Estimates, from a fitted model

Columns: ML-estimated lattice thermal conductivity κ_L [W m⁻¹ K⁻¹]; ML-estimated atomic volume Ω [Å³ per atom]
cubic Ca<sub>0.0081</sub>Ta<sub>0.8019</sub>CoSb (#216) 2.9 17.61
ZnAsAg 1.0 18.55
CeAl<sub>5</sub>Si 4.4 19.22
Ag(NiSb<sub>3</sub>)<sub>4</sub> 2.2 22.2
Cu0.01Bi0.6Pr1.4Te2S 1.1 29.8
Gd<sub>2</sub>Mg<sub>2</sub>BeSb<sub>2</sub>As<sub>2</sub> 2.4 24.0
Ta<sub>0.81</sub>Co<sub>0.95</sub>Ni<sub>0.05</sub>Sb 2.7 17.50
Pb<sub>0.63</sub>Ge<sub>0.37</sub>Se 0.78 27.0
Ca<sub>3.6</sub>Ce<sub>0.4</sub>Bi<sub>3</sub> 1.1 32.2
trigonal EuMn<sub>2</sub>Bi<sub>2</sub> (#164) 2.9 29.6
MoCoAg<sub>0.37</sub>Ni<sub>0.63</sub> 11 13.07
Ho4CdSe4S3 2.8 25.5
Ba3SrTe4 4.0 40.8
Zn<sub>2</sub>Cu<sub>3</sub>SeS<sub>4</sub> 4.0 18.42
Cu<sub>0.47</sub>Ag<sub>0.53</sub>InTe<sub>2</sub> 2.0 31.2
ErGeTe<sub>3</sub> 1.4 31.5
La<sub>4</sub>SnN<sub>2</sub> 3.1 24.7
YbMn<sub>2</sub>Cl<sub>2</sub> 4.1 21.5
cubic TbGeCr<sub>2</sub> (#225) 7.9 17.61
Ca<sub>3</sub>AlSb<sub>3</sub> 1.4 29.6
trigonal SmCd<sub>2</sub>Sb<sub>2</sub> (#164) 1.9 28.6
NaNdCdSe3 1.4 26.7
NaGe<sub>3</sub>N<sub>3</sub> 12 14.21
RuSn0.32Sb2Te0.68 1.6 23.7